# room-temperature ML-estimated m_e* for Cd1.07Mn0.08In1.7Sn0.15O4
value = '0.233 m_e'